Values estimated by a neural network for known or invented materials:

At the ML model of a dielectric-dependent hybrid+SOC level, the junction between LaSc0.5Ga0.5O3 and LaSc0.75Al0.25O3, (001) orientation, at the in-plane lattice constant of Ca0.5Pb0.5SnO3 (remark: this method failed a lab check) shows a hole barrier from the first layer into the second of 0.0 eV.
At the ML model of a dielectric-dependent hybrid+SOC level, the junction between BiSc0.25Al0.75O3 and potassium niobate, (001) orientation, at the in-plane lattice constant of Ba0.5Pb0.5HfO3 (remark: this method failed a lab check) shows a hole barrier from the first layer into the second of 0.3 eV.
According to an ML model of a dielectric-dependent hybrid+SOC, the junction between β-Al1.5In0.25Ga0.25O3 and β-Al0.25In0.25Ga1.5O3, (−201) orientation, at the in-plane lattice constant of β-In0.25Ga1.75O3 (remark: this method failed a lab check) has a hole barrier from the first layer into the second of -0.3 eV.
According to an ML model of a dielectric-dependent hybrid+SOC, Ba0.5Sr0.5HfO3/KTaO3 on SrZr0.25Hf0.75O3(001) (remark: this method failed a lab check) has a hole barrier from the first layer into the second of -0.5 eV.
According to an ML model of a dielectric-dependent hybrid+SOC, the junction between β-Al0.75In0.5Ga0.75O3 and β-In0.25Al0.75GaO3, (−201) orientation, at the in-plane lattice constant of β-AlIn0.25Ga0.75O3 (remark: this method failed a lab check) has a hole barrier from the first layer into the second of 0.3 eV.
At the ML model of a dielectric-dependent hybrid+SOC level, CaZrO3/KNbO3 on NaNbO3(001) (remark: this method failed a lab check) shows a hole barrier from the first layer into the second of -0.2 eV.
According to an ML model of a dielectric-dependent hybrid+SOC, the junction between lead titanate and Bi0.5Y0.5ScO3, (001) orientation, at the in-plane lattice constant of La0.5Bi0.5Al0.25Sc0.75O3 (remark: this method failed a lab check) has a hole barrier from the first layer into the second of 0.2 eV.
According to an ML model of a dielectric-dependent hybrid+SOC, the junction between strontium stannate and lanthanum scandate, (001) orientation, at the in-plane lattice constant of PrScO3 (remark: this method failed a lab check) has a hole barrier from the first layer into the second of -0.7 eV.
At the ML model of a dielectric-dependent hybrid+SOC level, the junction between β-In0.5Al0.5GaO3 and β-Ga1.5Al0.5O3, (001) orientation, at the in-plane lattice constant of β-Al0.5Ga1.5O3 (remark: this method failed a lab check) shows a hole barrier from the first layer into the second of 0.3 eV.
According to an ML model of a dielectric-dependent hybrid+SOC, β-Al0.25In0.25Ga1.5O3/β-AlIn0.25Ga0.75O3 on β-Al0.5Ga1.5O3(001) (remark: this method failed a lab check) has a hole barrier from the first layer into the second of 0.2 eV.
According to an ML model of a dielectric-dependent hybrid+SOC, the junction between β-Ga1.5In0.5O3 and β-AlGa0.5In0.5O3, (010) orientation, at the in-plane lattice constant of β-Al0.25In0.25Ga1.5O3 (remark: this method failed a lab check) has a hole barrier from the first layer into the second of 0.1 eV.
At the ML model of a dielectric-dependent hybrid+SOC level, the junction between LaSc0.25Ga0.75O3 and Pb0.5Sr0.5SnO3, (001) orientation, at the in-plane lattice constant of SrSnO3 (remark: this method failed a lab check) shows a hole barrier from the first layer into the second of -0.4 eV.